Approximate values: calculated results with some random noise added.

For Ge on Al's site next to Ti on Al's site in α-Al2O3 (R-3c), the approximate hybrid DFT (HSE06) E_c − ε(-2/-1) is about 0.89 eV.
[approximate hybrid DFT (HSE06)] The E_c − ε(0/+1) for a complex of the H interstitial and the N interstitial (H_{i}–N_{i}) in 4H-silicon carbide is about 2.48 eV.
For the E_c − ε(+3/+4) of a complex of a N dopant on an O site and a N dopant on an O site (NO–NO) in tetragonal ZrSiO4 (zirconium orthosilicate) (I41/amd, No. 141) (remark: N_O–N_O(+4) may not be converged; the host may rearrange around N_O–N_O(+3); the host may rearrange around N_O–N_O(+4)), approximate hybrid DFT (HSE06) yields about 5.72 eV.
Entry for a complex of an Ag dopant on a Zn site and the H interstitial (Ag_{Zn}–H_{i}) in zinc-blende ZnS (F-43m, No. 216): approximate hybrid DFT (HSE06) E_c − ε(-2/0) = about 0.61 eV.
If you need the E_c − ε(-2/-1) for Ca on Y's site next to N on O's site in cubic Y2O3 (Ia-3), approximate hybrid DFT (HSE06) gives 1.9 eV.
For reference, the approximate hybrid DFT (HSE06) E_c − ε(0/+1) for a complex of a B dopant on a Si site and C on the Si site (BSi–CSi) in 3C-silicon carbide is about 1.52 eV.
For reference, the approximate hybrid DFT (HSE06) E_c − ε(0/+1) for a complex of a Cl dopant on a C site and a P dopant on a C site (ClC–PC) in 4H-silicon carbide is 0.11 eV.
For reference, the approximate hybrid DFT (HSE06) E_c − ε(0/+1) for a complex of a Zn dopant on a Sn site and the H interstitial (Zn_{Sn}–H_{i}) in rutile stannic oxide (P42/mnm, No. 136) (remark: the host may rearrange around Zn_Sn–H_i(+1)) is 1.61 eV.
Approximate hybrid DFT (HSE06) | interstitial F (F_{i}) in cubic CaF2 (calcium fluoride) (Fm-3m, No. 225) (remark: the host may rearrange around F_i(+1)) | E_c − ε(0/+1) | about 8.9 eV
Property: E_c − ε(+1/+2); system: a complex of a Mg dopant on an Al site and a Mg dopant on an Al site (MgAl–MgAl) in rhombohedral LAO (R-3c, No. 167) (remark: the host may rearrange around Mg_Al–Mg_Al(+2); the host may rearrange around Mg_Al–Mg_Al(+1)); approximate hybrid DFT (HSE06) value: 5.5 eV.
The approximate hybrid DFT (HSE06) number for the E_c − ε(0/+2) of a complex of a Si dopant on a Hf site and interstitial O (Si_{Hf}–O_{i}) in monoclinic ordered Hf0.5Zr0.5O2 (Pc, No. 7, ordered alloy) is 4.36 eV.
This section concerns a complex of Si on the C site and Si on the C site (SiC–SiC) in 4H-silicon carbide, whose E_c − ε(0/+1) in approximate hybrid DFT (HSE06) is 2.3 eV.
Checked the approximate hybrid DFT (HSE06) E_c − ε(+1/+2) for an oxygen divacancy (VO–VO) in monoclinic ordered Hf0.5Zr0.5O2 (Pc, No. 7, ordered alloy) and got 2.00 eV.
The table lists the approximate hybrid DFT (HSE06) E_c − ε(+1/+2) for a complex of a La dopant on a Hf site and the Cu interstitial (La_{Hf}–Cu_{i}) in monoclinic hafnia (P21/c, No. 14) as about 4.92 eV.
The approximate hybrid DFT (HSE06) E_c − ε(+1/+3) for a complex of a F dopant on a C site and a Ti dopant on a Si site (FC–TiSi) in 4H-silicon carbide is 2.1 eV.
The predicted E_c − ε(0/+1) for a La dopant on a Hf site (LaHf) in tetragonal HfSiO4 (hafnium orthosilicate) (I41/amd, No. 141), using approximate hybrid DFT (HSE06), is 7.16 eV.
The value we adopt for the approximate hybrid DFT (HSE06) E_c − ε(-2/0) of a complex of a Ca dopant on a Zr site and a Ge dopant on a Zr site (CaZr–GeZr) in monoclinic zirconium dioxide (P21/c, No. 14) (remark: the host may rearrange around Ca_Zr–Ge_Zr(0)) is 3.6 eV.
Result for O on S's site next to a vacancy of S in 2H-WS2 (P63/mmc), approximate hybrid DFT (HSE06) level, E_c − ε(-1/0): 0.60 eV.
